At the ML-r²SCAN on a learned potential's paths level, Pu vacancy migration in Na2LaPuSe4 [P2/m] (ion charge: 2, path: the easiest) shows a migration barrier of 1.84 eV. At the ML-HSE06 on a learned potential's paths level, O vacancy migration in Ba7ZnSn12O32 [Cm] (ion charge: -2, path: the easiest) shows a migration barrier of 0.91 eV. At the ML-HSE06 on a learned potential's paths level, migration of the P interstitial in ZnIn2GeP4 [I-42m] (path: the easiest) shows a migration barrier of 0.86 eV. According to ML-HSE06 on a learned potential's paths, Si vacancy migration in Si4GeP10 [R3m] (ion charge: 1, path: the easiest) has a migration barrier of 1.33 eV. At the ML-r²SCAN on a learned potential's paths level, Pt migration by the vacancy mechanism in NiPt5 [P6/mmm] (path: the easiest) shows a migration barrier of 1.15 eV. According to ML-HSE06 on a learned potential's paths, Cd vacancy migration in ZnCd4GeTe5S [Cmc2_1] (ion charge: 2, path: the easiest) has a migration barrier of 0.79 eV. According to ML-r²SCAN on a learned potential's paths, Ru vacancy migration in CoRu3 [Pm-3m] (path: the easiest) has a migration barrier of 1.71 eV. At the ML-r²SCAN on a learned potential's paths level, Ta vacancy migration in Ta5Si3 [I4/mcm] (path: the easiest) shows a migration barrier of 1.91 eV. According to ML-r²SCAN on a learned potential's paths, Cr vacancy migration in GaCrSiO5 [Pnnm] (ion charge: 1, path: the easiest) has a migration barrier of 2.90 eV. According to ML-HSE06 on a learned potential's paths, Zn migration by the interstitial mechanism in ZnSnP2 [I-42d] (charge: 2, path: the easiest) has a migration barrier of 0.58 eV. According to ML-HSE06 on a learned potential's paths, Au migration by the vacancy mechanism in LaAuO3 [Pbcm] (charge: 3, path: the easiest) has a migration barrier of 1.70 eV. At the ML-r²SCAN on a learned potential's paths level, O vacancy migration in Ca4Ta2O9 [P-3c1] (ion charge: -2, path: the easiest) shows a migration barrier of 0.98 eV. At the ML-HSE06 on a learned potential's paths level, migration of the Ge interstitial in BaMg2Ge2Mo2O13 [Pbca] (ion charge: 2, path: the easiest) shows a migration barrier of 0.94 eV. At the ML-r²SCAN+rVV10 on a learned potential's paths level, Se migration by the interstitial mechanism in Zn4Te3Se [P-43m] (path: the easiest) shows a migration barrier of 0.67 eV. At the ML-HSE06 on a learned potential's paths level, Sr migration by the vacancy mechanism in Sr3Mo2O9 [C2/c] (charge: 2, path: the easiest) shows a migration barrier of 0.93 eV. According to ML-r²SCAN on a learned potential's paths, C vacancy migration in C [I4/mmm] (path: the easiest) has a migration barrier of 1.70 eV. According to ML-r²SCAN on a learned potential's paths, Mo vacancy migration in Mo3Ge [Pm-3n] (path: the easiest) has a migration barrier of 1.64 eV. According to ML-r²SCAN on a learned potential's paths, Se migration by the interstitial mechanism in MgHg4Se5 [R3m] (path: the easiest) has a migration barrier of 0.21 eV. At the ML-r²SCAN on a learned potential's paths level, Ag vacancy migration in AgRhO2 [R-3m] (ion charge: 3, path: the easiest) shows a migration barrier of 0.59 eV. According to ML-HSE06 on a learned potential's paths, Ge migration by the vacancy mechanism in ZnGeSiO5 [P-1] (charge: 2, path: the easiest) has a migration barrier of 1.91 eV. At the ML-r²SCAN on a learned potential's paths level, Y vacancy migration in Y8Tl5Sb [I-4] (path: the easiest) shows a migration barrier of 0.86 eV. At the ML-r²SCAN on a learned potential's paths level, Si vacancy migration in K3NdSi2O7 [P6_3/mcm] (ion charge: 1, path: the easiest) shows a migration barrier of 2.07 eV. At the ML-r²SCAN+rVV10 on a learned potential's paths level, Ca migration by the interstitial mechanism in BaCaSe2 [F-43m] (charge: 2, path: the easiest) shows a migration barrier of 0.81 eV. At the ML-r²SCAN on a learned potential's paths level, migration of the S interstitial in S [Im-3m] (path: the easiest) shows a migration barrier of 0.34 eV.